YZrTi2N4 (space group P2/m) by ML-DFT-r2SCAN -> daylight through a 10 nm film 73 %
Pd₂WSc (space group I4/mmm, #139) by ML-DFT-r2SCAN -> daylight through a 10 nm film 24 %
CaNiGe (space group P4/nmm) by ML-DFT-r2SCAN -> daylight through a 10 nm film 41 %
Ba6PtCu (space group I-4m2) by ML-DFT-r2SCAN -> daylight through a 10 nm film 52 %
ScZr₃Hf₄C₆ (space group Cm, #8) by ML-DFT-r2SCAN -> daylight through a 10 nm film 35 %
Ni₁₀Mg₁₄Ca₁₁Sr₃Te₃ (space group P222, #16) by ML-DFT-r2SCAN -> daylight through a 10 nm film 35 %
Mg₉Ni₃Y (space group P3m1, #156) by ML-DFT-r2SCAN -> daylight through a 10 nm film 26 %
Ga₂Y₅Sb (space group P2₁, #4) by ML-DFT-r2SCAN -> daylight through a 10 nm film 36 %
Cr₁₈Fe₃Si₂Sb₅Mo₁₂ (space group Pm-3, #200) by ML-DFT-r2SCAN -> daylight through a 10 nm film 14 %
La2Ni12PdAu3 (space group P3) by ML-DFT-r2SCAN -> daylight through a 10 nm film 23 %
Mo₄Fe₁₀Nb₇Ti₄ (space group P-1, #2) by ML-DFT-r2SCAN -> daylight through a 10 nm film 16 %
IrZrHf₂N (space group Cmcm, #63) by ML-DFT-r2SCAN -> daylight through a 10 nm film 27 %
ZnPd₉V₂ (space group P4/mmm, #123) by ML-DFT-r2SCAN -> daylight through a 10 nm film 14 %
BiOSe₄ (space group P2/m, #10) by ML-r2SCAN+rVV10 -> daylight through a 10 nm film 44 %
SnSrSi (space group Cmcm, #63) by ML-r2SCAN+rVV10 -> daylight through a 10 nm film 30 %
IrTb₂B₆ (space group Pbam, #55) by ML-DFT-r2SCAN -> daylight through a 10 nm film 30 %
Ni₈V₃Mn₄Zr (space group Pm, #6) by ML-DFT-r2SCAN -> daylight through a 10 nm film 16 %
VCo₈S₈ (space group Fm-3m, #225) by ML-DFT-r2SCAN -> daylight through a 10 nm film 20 %
Pt3Ir2 (space group P63/mmc) by ML-DFT-r2SCAN -> daylight through a 10 nm film 14 %
Bi₄Gd₃Ba (space group Fmmm, #69) by ML-r2SCAN+rVV10 -> daylight through a 10 nm film 38 %
RhHgLaGe₂ (space group I-4m2, #119) by ML-DFT-r2SCAN -> daylight through a 10 nm film 27 %
CuMoTi₆ (space group I4/mmm, #139) by ML-DFT-r2SCAN -> daylight through a 10 nm film 21 %
BiPdIr (space group Fdd2, #43) by ML-DFT-r2SCAN -> daylight through a 10 nm film 19 %
SrPt2Ge2 (space group Fddd) by ML-DFT-r2SCAN -> daylight through a 10 nm film 41 %
Ga₂ZrAg (space group Cmcm, #63) by ML-DFT-r2SCAN -> daylight through a 10 nm film 21 %
RuNiCaB₂ (space group Immm, #71) by ML-DFT-r2SCAN -> daylight through a 10 nm film 30 %
LaPt10Zn (space group Pmmm) by ML-DFT-r2SCAN -> daylight through a 10 nm film 20 %
CoNb₂B₃ (space group Fmmm, #69) by ML-DFT-r2SCAN -> daylight through a 10 nm film 22 %
Ba₂Ru₂As₂Ni (space group C2/m, #12) by ML-DFT-r2SCAN -> daylight through a 10 nm film 35 %
LiRhSb (space group P4/nmm, #129) by ML-DFT-r2SCAN -> daylight through a 10 nm film 42 %
NbMoB4 (space group P6/mmm) by ML-DFT-r2SCAN -> daylight through a 10 nm film 25 %
IrOsEr₂ (space group P4/mmm, #123) by ML-DFT-r2SCAN -> daylight through a 10 nm film 43 %